Values estimated by a neural network for real and hypothetical materials (not calculations).

Within ML-r²SCAN, Ba₈Ca₂Sc in P6₂22, no. 180 is found to have a plasma frequency ωp of 1.0 eV.

Within ML-r²SCAN, Sc₆Co₅Cu₄Ag₅ in R3̄m, no. 166 is found to have a plasma frequency ωp of 2.8 eV.